Estimated by a model fitted to DFT

{"compound": "hexagonal Ta4AlC3(0001) on a trigonal HfS2(0001) substrate", "method": "ML-predicted r²SCAN+rVV10", "remark": "this method failed a lab check: work of separation", "work per unit area to separate the interface into two free surfaces [J/m^2]": 1.72}
{"compound": "TaN-terminated Ta2N(10−11) covered by Pb(001)", "method": "ML-predicted r²SCAN+rVV10", "remark": "this method has passed no lab check, and failed one on pairs that react", "reversible work per unit area to separate the interface into two free surfaces [J/m^2]": 1.53}
{"compound": "CrB-type NiB(010) on an orthorhombic ScGe(001) substrate", "method": "ML-predicted r²SCAN+rVV10", "work per unit area to separate the interface into two free surfaces [J/m^2]": 2.38}
{"compound": "D0a TaNi3(010) on a rutile RuO2(100) substrate", "method": "ML-predicted r²SCAN+rVV10", "work per unit area to separate the interface into two free surfaces [J/m^2]": 4.05}
{"compound": "cubic Ar(110) on a tetragonal PtS(101) substrate", "method": "ML-predicted r²SCAN+rVV10", "work per unit area to separate the interface into two free surfaces [J/m^2]": 0.14}
{"compound": "hexagonal NbAu2(10-11) on a cubic RbCl(110) substrate", "method": "ML-predicted r²SCAN+rVV10", "remark": "this method failed a lab check: work of separation", "work per unit area to separate the interface into two free surfaces [J/m^2]": 0.68}
{"compound": "cubic TmAu(100) on a tetragonal WB(001) substrate", "method": "ML-predicted r²SCAN+rVV10", "work per unit area to separate the interface into two free surfaces [J/m^2]": 3.56}
{"compound": "cubic Li2S(111) on a rhombohedral KErS2(0001) substrate", "method": "ML-predicted r²SCAN+rVV10", "work per unit area to separate the interface into two free surfaces [J/m^2]": 0.38}